Estimates, from a fitted model

# ML-estimated fundamental gap [eV]; ML-estimated highest phonon frequency [cm⁻¹]; ML-estimated Young's modulus [GPa]; ML-estimated coefficient of thermal conductivity [W/(cm K)]; ML-estimated bulk modulus B [gigapascals]
Hg0.8V0.2Cl 2.0 330 23.6 0.00497 25.0
K2Nb2P2S11 2.1 620 27.2 0.0134 18.1
HoHSe0.8S0.2 2.1 970 139 0.0303 87
Ca0.23Zn0.77O 3.5 600 102 0.067 118
In0.25Al0.75SbO4 4.2 860 287 0.193 213
F0.1H1.9 12.8 3800 3.77 0.0330 1.65
NaTm(MoO4)2 3.8 910 84 0.0269 88
I41/amd Gd0.21Ti0.79O2 3.3 830 178 0.0303 170
NaZr2Al5O12 6.0 920 194 0.0378 149
Fm-3m Pb0.9Ag0.1Se 0.33 110 55 0.0060 50.0
La2SbS4Cl 2.3 340 59 0.0104 47.3
Tl2.85Bi0.15SbS3 1.6 320 20.9 0.00376 21.3
RbAl0.2B0.8S2 3.4 1000 19.7 0.0104 17.5
KCd4Al5Se12 2.6 410 43.0 0.0108 33.0
Ag2SnTeO6 2.1 760 113 0.0308 114
ScFe2Sb3O12 2.5 810 238 0.071 187
Al0.5Ga0.5I3 3.0 360 14.2 0.0093 9.6
Ba2In2CoH3O8 2.2 1800 89 0.0167 78
Sr3Ho2P3.97As0.03S16 3.1 580 46.6 0.0101 38.3
In4AsS3 1.3 300 55 0.0275 41.3
B12In 1.6 1100 372 0.360 192
Sr2YSbO6 4.1 740 187 0.0314 144
Cs2NaBiCl5.96Br0.04 3.3 260 26.6 0.00427 20.1
Sr2CeNbO6 2.1 730 148 0.0175 125